{"compound": "Li3BiCl6", "space_group": "R3, #146", "method": "ML-r2SCAN", "DOS effective mass m*_DOS (holes) [m_e]": 8}
{"compound": "LaMn2Mo2As2", "space_group": "P4mm, #99", "method": "ML-r2SCAN", "maximum spin moment within an atomic sphere [Bohr magnetons]": 3.3}
{"compound": "Cu2Al2Te3Sn", "space_group": "P1, #1", "method": "ML-r2SCAN+rVV10 and r2SCAN", "maximum shear piezoelectric charge constant [pC/N]": 3.1}
{"compound": "W4Hg5", "space_group": "I4/mmm, #139", "method": "ML-r2SCAN", "reflectivity at the dip [%]": 51}